Approximate values: calculated results with some random noise added.

For a system consisting of diffusion of magnesium-site lithium via magnesium vacancies in MgO (charge state -3) (remark: The guest and the vacancy have formal charges of one sign, so they may repel, and be kept together only by the definition), the approximate DFT-r2SCAN maximum saddle-point energy of jumps in which the solute moves is about 0.58 eV.
Turning to Be in place of Al or Ga at the interface of Al0.25Ga0.75As on GaAs(001) (0.78×10¹⁴ per cm²), the approximate DFT-r2SCAN segregation energy E_seg from the Al0.25Ga0.75As interior amounts to about -0.04 eV.
If you need the Schottky barrier to the conduction band for a Co(0001)/CdF2(111) stack, approximate r2SCAN+rVV10 with HSE06 band edges gives about 0.5 eV.
Density functional theory with approximate DFT-r2SCAN puts the (2+/1+) double donor level above the valence band for Si(Sc)-V(Sc) in cubic Sc2O3 (remark: the host may rearrange around Si_Sc–v_Sc(+2); the host may rearrange around Si_Sc–v_Sc(+1)) at 0.07 eV.
For B replacing Ga at the interface between InAs and the GaSb(001) substrate (2D concentration of 1.33×10¹⁴ atoms per cm²), approximate DFT-HSE06 gives the segregation energy E_seg from the GaSb interior as about 0.02 eV.
System: an interstitial Li atom at the GaAs-on-Ge(001) interface (2D concentration of 1.55×10¹⁴ atoms per cm²); functional: approximate DFT-r2SCAN; segregation energy relative to bulk germanium: -0.12 eV.
Within the approximate DFT-r2SCAN approximation, the upper bound on the 3D migration barrier for diffusion of interstitial silicon in ordered ferroelectric HfZrO4 (charge state +4) takes the value about 3.74 eV.
With exchange and correlation described by approximate r2SCAN+rVV10 with HSE06 band edges, the conduction band offset ΔE_c (positive if lower in SrGa4O7) for hexagonal WS2(0001) on top of monoclinic SrGa4O7(100) is about -1.60 eV.
In approximate PBE0, the (2+/1+) double donor level above the valence band associated with Nb(Hf)-Si(Hf) in monoclinic HfO2 is about 0.5 eV.
Based on approximate r2SCAN with HSE06 band edges, the Schottky barrier to the valence band for a film of Ti3Pt on AlGaN2(10-10) (remark: this method failed its lab check) is estimated at 3.11 eV.
If approximate r2SCAN+rVV10 is used for orthorhombic BaMgF4(010) on top of tetragonal Ba2ZnN2(110), the resulting work of separation per unit area is about 0.3 J m⁻².
Density functional theory with approximate DFT-HSE06 puts the binding energy (positive if bound) for neutral pair from neutral constituents for Y(Al)-N(i) in AlN at 0.62 eV.
Using approximate r2SCAN+rVV10 with HSE06 band edges, we find that the Schottky barrier to the conduction band for a Pt(111)/ScPO4(100) stack is about 2.9 eV.
We report the approximate DFT-HSE06 binding energy (positive if bound) for neutral pair from neutral constituents for Si(Al)-Si(Al) in AlAs as 0.81 eV.
In the case of Cu on Ga's site next to interstitial Li in zinc-blende GaAs (F-43m), the binding energy (positive if bound) for Cu(Ga)′ + Li(i)• ⇌ (Cu(Ga)-Li(i))× from approximate DFT-HSE06 is 0.8 eV.
For the upper bound on the 3D migration barrier for Au migration by the interstitial mechanism in GaN (P63mc, wurtzite, charge +1), the approximate DFT-r2SCAN value is about 1.40 eV.
